According to ML-r2SCAN, a-La₀.₅₁B₀.₂₁Na₀.₁₉Pb₀.₀₉Ox (remark: a learned potential made the glass) has a dielectric constant κ (static) of 19.
At the ML-r2SCAN level, a-Lu₀.₅₆Zn₀.₂₅Hf₀.₁₅Si₀.₀₄Ox (remark: a learned potential made the glass) shows a dielectric constant κ (static) of 15.
At the ML-r2SCAN level, amorphous Zn66Ge17Mo17 oxide (remark: a learned potential made the glass) shows a dielectric constant κ (static) of 13.
At the ML-r2SCAN level, amorphous Hf61Lu32Si7 oxide (remark: a learned potential made the glass) shows a dielectric constant κ (static) of 16.
At the ML-r2SCAN level, amorphous indium zinc oxide (In₀.₅₆Zn₀.₄₄O₁.₂₈) (remark: a learned potential made the glass) shows a dielectric constant κ (static) of 15.
According to ML-r2SCAN, amorphous Si41Zn39As20 oxide (remark: a learned potential made the glass) has a dielectric constant κ (static) of 7.3.
At the ML-r2SCAN level, a-SiMgGeOx (Si:Mg:Ge = 81:12:7) (remark: a learned potential made the glass) shows a dielectric constant κ (static) of 4.5.
At the ML-r2SCAN level, a-Al–Ge–Se (17 at.% Al, 48 at.% Ge and 35 at.% Se) (remark: a learned potential made the glass) shows a dielectric constant κ (static) of 17.
According to ML-r2SCAN, amorphous C64Mg29Ca7 oxynitride with 23% N (remark: a learned potential made the glass) has a dielectric constant κ (static) of 8.
According to ML-r2SCAN, a-Si₀.₇Ta₀.₃Ox (remark: a learned potential made the glass) has a dielectric constant κ (static) of 6.4.
At the ML-r2SCAN level, amorphous arsenic-antimony (40 at.% As and 60 at.% Sb) (remark: a learned potential made the glass) shows a dielectric constant κ (static) of 35.
At the ML-r2SCAN level, a-Sn–As–Sb–Se (10 at.% Sn, 31 at.% As, 8 at.% Sb and 51 at.% Se) (remark: a learned potential made the glass) shows a dielectric constant κ (static) of 19.
At the ML-r2SCAN level, a-Si-Nb-O-N (cation ratio Si:Nb = 93:7, N/(N+O) = 0.66) (remark: a learned potential made the glass) shows a dielectric constant κ (static) of 8.
According to ML-r2SCAN, a-Si-B-O-N (cation ratio Si:B = 85:15, N/(N+O) = 0.66) (remark: a learned potential made the glass) has a dielectric constant κ (static) of 6.6.
According to ML-r2SCAN, amorphous silicon-boron-carbon-nitrogen (5 at.% Si, 49 at.% B, 36 at.% C and 10 at.% N, density 2.921 g/cm³) (remark: a learned potential made the glass) has a dielectric constant κ (static) of 14.
According to ML-r2SCAN, a-Si-Bi-P-O-N (cation ratio Si:Bi:P = 69:24:7, N/(N+O) = 0.45) (remark: a learned potential made the glass) has a dielectric constant κ (static) of 10.
According to ML-r2SCAN, amorphous Zr53Hf41In6 oxide (remark: a learned potential made the glass) has a dielectric constant κ (static) of 22.
According to ML-r2SCAN, a-Si–Te–Se–S (17 at.% Si, 34 at.% Te, 6 at.% Se and 43 at.% S) (remark: a learned potential made the glass) has a dielectric constant κ (static) of 12.
At the ML-r2SCAN level, a-Nb–As–Te–Se (27 at.% Nb, 37 at.% As, 12 at.% Te and 24 at.% Se) (remark: a learned potential made the glass) shows a dielectric constant κ (static) of 19.
At the ML-r2SCAN level, amorphous Si48Cu27P25 oxide (remark: a learned potential made the glass) shows a dielectric constant κ (static) of 5.3.
According to ML-r2SCAN, amorphous Si61La28Zr11 oxynitride with 12% N (remark: a learned potential made the glass) has a dielectric constant κ (static) of 12.
According to ML-r2SCAN, amorphous La59W41 oxide (remark: a learned potential made the glass) has a dielectric constant κ (static) of 17.
According to ML-r2SCAN, a-B-Y-Hf-O-N (cation ratio B:Y:Hf = 40:35:25, N/(N+O) = 0.47) (remark: a learned potential made the glass) has a dielectric constant κ (static) of 16.
According to ML-r2SCAN, amorphous aluminum lanthanum oxide (La/(Al+La) = 0.47) (remark: a learned potential made the glass) has a dielectric constant κ (static) of 17.
According to ML-r2SCAN, a-Ge–As–Te–Se (19 at.% Ge, 38 at.% As, 23 at.% Te and 20 at.% Se) (remark: a learned potential made the glass) has a dielectric constant κ (static) of 16.
At the ML-r2SCAN level, a-Si-O-N (N/(N+O) = 0.08) (remark: a learned potential made the glass) shows a dielectric constant κ (static) of 4.1.
At the ML-r2SCAN level, a-Al-Si-O-N (cation ratio Al:Si = 66:34, N/(N+O) = 0.12) (remark: a learned potential made the glass) shows a dielectric constant κ (static) of 7.4.
According to ML-r2SCAN, a-Si-Y-Al-O-N (cation ratio Si:Y:Al = 72:21:7, N/(N+O) = 0.22) (remark: a learned potential made the glass) has a dielectric constant κ (static) of 8.
At the ML-r2SCAN level, amorphous Si44Al40K16 oxide (remark: a learned potential made the glass) shows a dielectric constant κ (static) of 5.7.
According to ML-r2SCAN, a-AlSiLuOx (Al:Si:Lu = 80:11:9) (remark: a learned potential made the glass) has a dielectric constant κ (static) of 9.
At the ML-r2SCAN level, a-Si-Y-B-Al-O-N (cation ratio Si:Y:B:Al = 63:14:12:11, N/(N+O) = 0.2) (remark: a learned potential made the glass) shows a dielectric constant κ (static) of 6.9.
At the ML-r2SCAN level, amorphous Hf94La6 oxynitride with 41% N (remark: a learned potential made the glass) shows a dielectric constant κ (static) of 24.